Neural-network predictions for real and hypothetical materials:

ML-r²SCAN predicts that a neutral Pd vacancy in YAgPd6O8 (space group Pm-3) (Pd-rich) has a formation enthalpy of 1.28 eV.
ML-r2SCAN+rVV10 predicts that the neutral point defect Vac_S in orthorhombic ordered Mg0.75Cd0.25S (space group Pmn21, No. 31) (sulfur-rich environment) has a formation enthalpy of 3.85 eV.
ML-r2SCAN+rVV10 predicts that the neutral point defect Vac_O in orthorhombic AgInO2 (space group Pnma, No. 62) (oxygen-rich environment) has a formation enthalpy of 3.01 eV.
ML-r²SCAN predicts that a neutral Zn vacancy in Zn4Ru2O9 (space group P21/c) (Zn-rich) has a formation enthalpy of 4.44 eV.
ML-r²SCAN gives the neutral point defect Va_O in tetragonal V2CoTeO6 (space group P4/mbm, No. 127) (oxygen-rich environment) a formation enthalpy of 3.54 eV.
ML-r²SCAN predicts that the neutral point defect Vac_Ta in monoclinic NaTa3O8 (space group P21/c, No. 14) (tantalum-rich environment) has a formation enthalpy of 15.35 eV.
ML-r2SCAN+rVV10 predicts that the neutral point defect Vac_S in orthorhombic CsLuFeS3 (space group Cmcm, No. 63) (sulfur-rich environment) has a formation enthalpy of 3.79 eV.
ML-r²SCAN predicts that a neutral Mo vacancy in LiMoRuGa (space group F-43m) (Mo-rich) has a formation enthalpy of 2.18 eV.